Rough figures, taken from calculations and perturbed at random

approximate HSE06 run on zinc-blende InP, vacancy on the In site (remark: v_In can rearrange into a lower defect) finished: -1/-2 level, VBM-referenced = 0.42 eV
approximate HSE06 run on wurtzite GaN (space group P63mc), Li on Ga's site next to interstitial F (remark: Li_Ga–F_i can rearrange into a lower defect; F_i can rearrange into a lower defect) finished: binding energy (attraction positive) for Li_Ga(-1) + F_i(0) → Li_Ga–F_i(-1) = 2.05 eV
approximate HSE06 run on c-Si, first-neighbour pair formed by Ga substituting for Si and substitutional Sn on the Si site (remark: Ga_Si–Sn_Si(+1) may not be converged) finished: transition level above valence band (+1/0) = 0.12 eV
approximate HSE06 run on InGaZnO4 (space group P2/m), Li_Zn-V_Ga pair, an ordered alloy (remark: Li_Zn–v_Ga(0) can rearrange into a lower defect; Li_Zn–v_Ga can rearrange into a lower defect; the host may rearrange around v_Ga(0); v_Ga can rearrange into a lower defect) finished: binding energy, neutral complex from neutral partners = 1.42 eV
approximate HSE06 run on 4H-SiC, C on Si's site next to a vacancy of Si (remark: C_Si–v_Si(-4) may not be converged; C_Si–v_Si can rearrange into a lower defect; at or just beyond a band edge in HSE06) finished: -3/-4 thermodynamic level (from VBM) = 3.54 eV
approximate HSE06 run on bulk hexagonal BN, 1NN complex of the V_B defect with substitutional Al on the B site (remark: Al_B–v_B(-3) has rearranged away from the named sites; Al_B–v_B(-3) may not be converged; some electrons of Al_B(-2) may be the host's own; v_B(-3) may not be converged; v_B can rearrange into a lower defect) finished: binding energy with the Fermi level at the conduction band's bottom = 1.42 eV
approximate HSE06 run on zinc-blende BAs, complex of the arsenic vacancy and a hydrogen interstitial (remark: v_As–H_i(0) can rearrange into a lower defect; v_As–H_i can rearrange into a lower defect; v_As(0) can rearrange into a lower defect) finished: neutral-state association energy = 3.68 eV
approximate HSE06 run on alpha-Al2O3, substitutional Si on the Al sublattice beside substitutional Mg on the Al sublattice finished: 0/-2 level below the conduction band minimum = 0.65 eV
approximate HSE06 run on rhombohedral perovskite LaAlO3, V_La-H_i complex (remark: the host may rearrange around v_La–H_i(+2); a lower state of v_La–H_i(+2) may be missing; the host may rearrange around v_La–H_i(+1)) finished: transition level above valence band (+2/+1) = 0.15 eV
approximate HSE06 run on wurtzite ZnO, complex of Al occupying one Zn site and Li substituting for Zn at nearest-neighbour separation (remark: a level of Li_Zn(0) may be missing; Li_Zn probably holds its hole too weakly here) finished: binding energy for all-neutral constituents = 3.03 eV
approximate HSE06 run on β-Ga2O3, Mg on Ga's site next to S on O's site (remark: Mg_Ga–S_O(+5) has rearranged away from the named sites; Mg_Ga–S_O(+5) may not be converged; S_O(+4) may not be converged; the host may rearrange around S_O(+4)) finished: stabilization energy of the pair in Mg_Ga(+1) + S_O(+4) → Mg_Ga–S_O(+5) = 3.24 eV
approximate HSE06 run on wurtzite AlN, Ca_Al substitution finished: +1/0 level, VBM-referenced = 0.59 eV
approximate HSE06 run on ZnSe (space group F-43m), interstitial Cl carrying total charge -1, zinc-blende finished: hopping barrier for long-range diffusion (in all three dimensions) = 0.75 eV
approximate HSE06 run on monoclinic ZrO2, calcium at a zirconium site (remark: the host may rearrange around Ca_Zr(0)) finished: 0/-2 level, VBM-referenced = 1.65 eV
approximate HSE06 run on monoclinic HfO2 (space group P21/c), Sn in place of one Hf atom beside substitutional Al on the Hf sublattice (remark: the host may rearrange around Al_Hf–Sn_Hf(+1)) finished: +1/0 ionization level above the VBM = 0.89 eV
approximate HSE06 run on germanium, first-neighbour pair formed by N substituting for Ge and C occupying one Ge site finished: -2/-3 level relative to the VBM = 0.34 eV
approximate HSE06 run on tetragonal SrTiO3, Al_Ti-La_Sr pair (remark: sensitive to the host's soft mode; the perfect host can distort, which the reference lacks) finished: binding energy in the neutral charge state = 3.14 eV
approximate HSE06 run on Hf0.5Zr0.5O2 in hafnia's polar orthorhombic form, with Hf and Zr in alternate (001) planes, Mg_Hf-Y_Zr pair finished: association energy for Mg_Hf(-2) + Y_Zr(-1) → Mg_Hf–Y_Zr(-3) = -0.16 eV
approximate HSE06 run on rock-salt MgO, Ga_Mg substitutional defect next to Ti occupying one Mg site finished: binding energy (positive if they attract) (Ga_Mg(+1) + Ti_Mg(+1) → Ga_Mg–Ti_Mg(+2)) = -0.14 eV
approximate r2SCAN run on zinc-blende GaAs, Br in interstitial configuration with charge -1 finished: energy barrier for diffusion (excluding formation) (in all three dimensions) = 0.69 eV
approximate r2SCAN run on C54 TiSi2, vacancy-assisted Cr on Ti sites (with V_Ti) finished: migration energy (along [0 1 1]) = 3.49 eV
approximate HSE06 run on quartz (SiO2) (space group P3221), nearest-neighbor pair of a N atom occupying an O site and a Hf_Si substitution finished: binding energy (positive if they attract) (Hf_Si(0) + N_O(+1) → Hf_Si–N_O(+1)) = -0.19 eV
approximate HSE06 run on hafnon (HfSiO4), V_Si-H_i pair (remark: v_Si(-4) may not be converged; v_Si can rearrange into a lower defect) finished: binding energy with the Fermi level at mid-gap = 3.22 eV
approximate HSE06 run on hexagonal La2O3 (space group P-3m1), nearest-neighbour configuration of a vacant La site and the Ge-on-La substitution (remark: the host may rearrange around Ge_La–v_La(0); Ge_La–v_La can rearrange into a lower defect) finished: ε(0/-2) above the valence band maximum = 1.6 eV